A fitted model's guesses for real and hypothetical materials (not calculations)

At the ML-r2SCAN level, Cu4NiSi (No. 153) shows a Poisson ratio of 0.36.
According to ML-r2SCAN, La3Y3AlSn2 (No. 44) has a Poisson ratio of 0.27.
According to ML-r2SCAN, Cu2Rh (No. 139) has a Poisson ratio of 0.35.
According to ML-r2SCAN, MnAl2Cr3Se8 (No. 166) has a Poisson ratio of 0.31.
At the ML-r2SCAN level, Cu2AgRh12Au3 (I422) shows a Poisson ratio of 0.32.
At the ML-r2SCAN level, Ni2CrPt (No. 123) shows a Poisson ratio of 0.27.
At the ML-r2SCAN level, Ba3NiSb2O9 (No. 164) shows a Poisson ratio of 0.24.
At the ML-r2SCAN level, YLa4Hf (No. 187) shows a Poisson ratio of 0.24.
At the ML-r2SCAN level, Ba3YPb12 (No. 123) shows a Poisson ratio of 0.29.
At the ML-r2SCAN level, Mg6MnAg2 (No. 189) shows a Poisson ratio of 0.28.
According to ML-r2SCAN, MoFe6Sb4 (I4/mmm) has a Poisson ratio of 0.33.
At the ML-r2SCAN level, CuNi3Zn2 (P-3m1) shows a Poisson ratio of 0.34.